Estimates, from a fitted model

# ML-estimated thermal conductivity [W/(m K)]; ML-estimated Debye temperature Θ_D [K]; ML-estimated highest optical phonon frequency [cm⁻¹]; ML-estimated shear modulus [GPa]; ML-estimated formation enthalpy [eV atom⁻¹]
Ga0.0576Cu0.0064H0.018Si0.948O2, 5.8 572 1284 42.7 -3.0
CHgMgO$_{4}$, 2.2 325 1458 34.2 -1.7
BaPdS2O6, 2.6 235 1064 13.6 -1.8
InSb$_{0.92}$Bi$_{0.08}$, 4.6 199 179 21.2 -0.14
Mn$_{3}$Se$_{6}$Si$_{2}$, 3.1 200 524 19.4 -0.71
F$_{8}$Rb$_{2}$YYb, 1.9 293 495 25.3 -3.9
MnPdAs (F-43m), 9 203 224 21.7 -0.41
NdSTe$_{2}$ (Cmcm, No. 63), 25 190 254 25.6 -1.3
La2ZnO4, 2.7 381 608 55 -3.2
AgBiRuSe$_{4}$, 0.60 172 239 21.0 -0.32
Sr2InBMoO7, 2.7 417 1201 49.5 -2.7
SiCl2O6F2, 2.2 281 1153 11.6 -0.9
CuAsS2, 1.8 303 374 29.9 -0.27
As$_{2}$RbRu$_{2}$, 11 219 316 26.6 -0.46
K2ZrSe3, 1.2 184 267 12.6 -1.6
La1.2Sr2Ca0.7IrO7.35, 1.8 378 750 53 -2.7
AsKS$_{2}$, 1.5 188 396 8.0 -0.73
Dy₄CoSbS₉ (Aea2), 0.9 274 385 31.7 -1.7
RbDy$_{0.9}$Lu$_{0.1}$F$_{4}$, 1.9 268 464 21.8 -4.0
Cs3NaH4, 1.1 162 683 7.4 -0.29
pyrochlore Hf$_{2}$O$_{7}$Sm$_{2}$, 1.9 458 769 94 -3.8
Bi$_{0.95}$As$_{0.05}$, 8 122 118 13.0 0.01
Sb2Te0.12O2.88, 1.6 248 700 21.6 -1.4
Co$_{3}$Se$_{6}$Si$_{2}$, 2.7 240 503 25.9 -0.45